Learned estimates of DFT results (not calculations).

[ML-r²SCAN] orthorhombic La₄Ni₂B₃Ir₃Pt₄ (space group No. 69): ΔEf = -0.85 eV/atom